Estimated by a model fitted to DFT

monoclinic HfO2 (P21/c), Mg on Hf's site next to interstitial Fe by ML-predicted HSE06 hybrid DFT => association energy (positive means attraction) for (Mg_Hf-Feᵢ)²⁻ formed from Mg_Hf²⁻ + Feᵢ⁰ 0.58 eV